# Machine-learning estimates for known or invented materials (not calculations)

With ML-r²SCAN+rVV10, we obtain for the (01-1) surface of AgZn3InS5 (P1) a surface energy γ of 0.60 J m-2.
With ML-r²SCAN, we obtain for a (1 0 3)-oriented surface of tetragonal Sr5Al2Ge (I4/mcm) a surface energy γ of 0.58 J m-2.